Surrogate-model predictions

With surrogate r2SCAN+rVV10, we obtain for Fm-3m NbN(100) on Fm-3m ErAs(100) a work of separation of 1.5 J/m².
Calculations on Pm-3m YbHg(110) on Pnma BaI2(100) with surrogate r2SCAN+rVV10 (remark: this method failed a lab check: work of separation) yield a work of separation of 0.68 J/m².
With surrogate r2SCAN+rVV10, we obtain for Pm-3m ScAl3(110) on Pnnm FeAs2(010) (remark: this method failed a lab check: work of separation) a work of separation of 2.02 J/m².
With surrogate r2SCAN+rVV10, we obtain for Ti₂GaC (0001) (P6₃/mmc)/Cu (110) (Fm-3m) a work of separation of 4.11 J/m².
Calculations on Pd(111) on TaC(001) (rock salt structure) with surrogate r2SCAN+rVV10 (remark: this method has passed no lab check, and failed one on pairs that react) yield a work of separation of 3.34 J/m².
With surrogate r2SCAN+rVV10, we obtain for Rh (111) in contact with CuAl2-type Mo₂B (101) (remark: this method has passed no lab check, and failed one on pairs that react) a work of separation of 5.14 J/m².
Calculations on InSe (0001) (P6₃/mmc)/KErS₂ (0001) (R-3m) with surrogate r2SCAN+rVV10 yield a work of separation of 0.24 J/m².
With surrogate r2SCAN+rVV10, we obtain for LiZnN (110) (F-43m)/ScAlN₂ (110) (Pmc2₁) [wurtzite (10-10)] a work of separation of 2.37 J/m².
With surrogate r2SCAN+rVV10, we obtain for TaSe₃ (10-1) (P2₁/m)/Ti₂AlC (0001) (P6₃/mmc) a work of separation of 2.71 J/m².
With surrogate r2SCAN+rVV10, we obtain for CoCr₂O₄ (110) (Fd-3m)/Rb₂Se (110) (Fm-3m) a work of separation of 1.23 J/m².
With surrogate r2SCAN+rVV10, we obtain for Fm-3m Co2MnSi(111) on P6222 TaGe2(10-10) a work of separation of 4.05 J/m².
With surrogate r2SCAN+rVV10, we obtain for TbMg (100) (Pm-3m)/Ta₂AlC (0001) (P6₃/mmc) a work of separation of 3.31 J/m².